# Estimates from a network trained on simulations for possibly hypothetical materials

Crystal, Space group, System, Theory, Remark, Result
"amorphous B–Al–Zr–O (37.4 at.% B, 1.2 at.% Al, 1.2 at.% Zr and 60.2 at.% O)", -, -, ML-r2SCAN+rVV10, a learned potential made the glass, density 2.05 g/cm^3
BaHfN2, No. 122, -, ML-r2SCAN, -, me* 0.69 m₀
LiClO4·3H2O, No. 186, -, ML-r2SCAN+rVV10, -, estimated electronic band gap 6.12 eV
Mn2MoRu3, No. 123, -, ML-r2SCAN, -, bulk modulus 224 GPa
Cs2KScF6, No. 225, -, "ML-r2SCAN, quasi-harmonic to first order", -, αV/3 at 300 K (r2SCAN) 25.7 ppm/°C
Ti(0001) on Li2O(110) (antifluorite structure), -, -, ML-r2SCAN+rVV10 with HSE06 band edges, -, n-type SBH 2.33 eV
Ni6Si5, No. 11, -, ML-r2SCAN, -, formation energy per atom -0.48 eV per atom
silver tellurate (Ag2TeO4), No. 55, (010) facet, ML-r2SCAN, -, surface formation energy 0.54 J m⁻²
SmTaO4/monolayer WSe2 gate stack, -, -, ML-r2SCAN with hybrid band edges, a learned potential made the glass; this method failed a lab check; 4f levels left out, electron barrier height 1.55 eV
Hf3Ni3AgS4O4, No. 11, -, ML-HSE06, -, estimated electronic band gap 0.20 eV
Sn2SbTe, No. 123, -, ML-r2SCAN+rVV10, -, ħω_p 6.16 eV
FeAu2Rh9, P4/mmm, -, ML-r2SCAN, -, ħω_p 5.04 eV